* amorphous SiO2/HfO2 with a mixed-oxide dipole layer (50% Sc, 50% Ti): ML-r²SCAN (remark: a learned potential made the glass; this method failed a lab check; the HfO2 is largely crystalline) Vth change -0.070 V
* Pb0.5Ba0.5HfO3/LaScO3 heterostructure, pseudomorphic on KSbO3(001): an ML model of a dielectric-dependent hybrid + spin-orbit coupling (remark: this method failed a lab check) barrier height for electrons going from Ba0.5Pb0.5HfO3 to LaScO3 1.83 eV
* Sr2ZnCoO4 [Cmc21], Co vacancy, in the growth that favours it most: ML-r2SCAN with HSE06 band edges (remark: further charges may be stable) defect formation enthalpy with the Fermi energy at midgap 1.24 eV
* Y4ZnSi5O17 [I4mm]: an ML model of a calculation of effective masses (r2SCAN on HSE06's structure, without spin-orbit coupling) avg. mh* 5.4 m0
* Fm-3m ScAs(100) on Fm-3m AgCl(100): ML-r2SCAN+rVV10 (remark: this method failed a lab check) interfacial work of separation 1.06 J/m^2
* Bi0.5Y0.5InO3/LaScO3 heterostructure, pseudomorphic on LaScO3(001): an ML model of a dielectric-dependent hybrid + spin-orbit coupling (remark: this method failed a lab check) barrier height for electrons going from Y0.5Bi0.5InO3 to LaScO3 1.21 eV
* Tl2HgSiS4 [I-42m]: ML-r2SCAN+rVV10 ΔHf -0.56 eV per atom
* InSbS4 [P21/c]: ML-HSE06+D3 estimated band-gap energy 1.52 eV